Output of a DFT surrogate for real and hypothetical materials (not simulated directly).

Within ML-r2SCAN+D3, amorphous Ge8Si11Se81 (remark: a learned potential made the glass) is found to have a formation energy of -0.14 eV/atom. Within ML-r2SCAN+D3, Te-As-Se-Si glass (21 at.% As, 17 at.% Se and 12 at.% Si, balance Te) (remark: a learned potential made the glass) is found to have a formation energy of 0.01 eV/atom. AlTaYON glass (29.8 at.% Al, 7.9 at.% Ta, 3.7 at.% Y, 35.7 at.% O and 22.8 at.% N) was studied in ML-r²SCAN (remark: a learned potential made the glass), where its formation energy equals -2.35 eV/atom. amorphous As35Sr26Hf23Al16 oxide was studied in ML-r²SCAN (remark: a learned potential made the glass), where its formation energy equals -2.84 eV/atom. Within ML-r²SCAN, scandium silicon aluminum oxide glass (Sc₀.₅₆Si₀.₂₃Al₀.₂₁O₁.₆₁₅) (remark: a learned potential made the glass) is found to have a formation energy of -3.36 eV/atom. Within ML-r2SCAN+D3, Se-Sb-Te-Si glass (29 at.% Sb, 15 at.% Te and 3 at.% Si, balance Se) (remark: a learned potential made the glass) is found to have a formation energy of -0.13 eV/atom. silicon yttrium scandium oxide glass (Si₀.₆₆Y₀.₂₂Sc₀.₁₂O₁.₈₃) was studied in ML-r²SCAN (remark: a learned potential made the glass), where its formation energy equals -3.19 eV/atom. amorphous Mg65Si26Al9 oxide was studied in ML-r²SCAN (remark: a learned potential made the glass), where its formation energy equals -2.92 eV/atom. Within ML-r²SCAN, amorphous Ti50Si45Y5 oxide (remark: a learned potential made the glass) is found to have a formation energy of -2.99 eV/atom. Sb-Ge-Si-As glass (14 at.% Ge, 6 at.% Si and 3 at.% As, balance Sb) was studied in ML-r2SCAN+D3 (remark: a learned potential made the glass), where its formation energy equals 0.02 eV/atom. Within ML-r2SCAN+D3, S-As-Si glass (29 at.% As and 6 at.% Si, balance S) (remark: a learned potential made the glass) is found to have a formation energy of -0.16 eV/atom. silicon lanthanum yttrium oxide glass (Si₀.₅₅La₀.₃₉Y₀.₀₆O₁.₇₇₅) was studied in ML-r²SCAN (remark: a learned potential made the glass), where its formation energy equals -3.33 eV/atom. Within ML-r2SCAN+D3, S-Te-As-Si glass (32 at.% Te, 15 at.% As and 9 at.% Si, balance S) (remark: a learned potential made the glass) is found to have a formation energy of -0.14 eV/atom. SiMgON glass (28.2 at.% Si, 9.9 at.% Mg, 53.3 at.% O and 8.7 at.% N) was studied in ML-r²SCAN (remark: a learned potential made the glass), where its formation energy equals -2.61 eV/atom. SiTiScON glass (25.2 at.% Si, 5.9 at.% Ti, 3.8 at.% Sc, 59.2 at.% O and 5.9 at.% N) was studied in ML-r²SCAN (remark: a learned potential made the glass), where its formation energy equals -2.82 eV/atom. amorphous Ge52Si16Se32 was studied in ML-r2SCAN+D3 (remark: a learned potential made the glass), where its formation energy equals -0.08 eV/atom.